Surrogate-model predictions

Q: What does surrogate HSE06 give for Ag on Si's site next to interstitial Cr in diamond cubic Si?
A: The neutral complex dissociation energy is 1.76 eV.

Q: What does ML-HSE06 give for an Al vacancy beside Mn replacing an Al atom in alpha-Al2O3 (space group R-3c)?
A: The binding energy (positive if they attract) (between neutral defects) is 2.46 eV.

Q: What does ML-predicted HSE06 give for the first-neighbour pair formed by a single Cl interstitial and a vacancy left by a missing Mg atom in rock-salt MgO?
A: The binding energy (positive if they attract) (v_Mg(+1) + Cl_i(+1) → v_Mg–Cl_i(+2)) is 2.39 eV.

Q: What does ML-HSE06 give for a C_Ti substitution beside barium replacing a titanium atom in anatase TiO2 (space group I41/amd)?
A: The binding energy with pair and constituents neutral is 1.67 eV.